orthorhombic RbLiPu2S4 (Cmcm) | ML-r²SCAN | electron effective mass 4.2 mₑ
Si0.53125Ge0.40625Sn0.0625/In0.25Al0.625Ga0.125As0.375Sb0.625 interface (substrate: Si0.5Ge0.5(001)) | ML-HSE06 + spin-orbit coupling (remark: this method failed a lab check) | E_c(second layer) - E_c(first layer) 0.09 eV
monoclinic Ge5H5N3S3 (C2/c), (11-1) surface | ML-r2SCAN+rVV10 | ionization potential (IP) 5.73 eV
monoclinic Zr2PdSi2 (C2/m) | ML-r²SCAN | plasma frequency ω_p 2.72 eV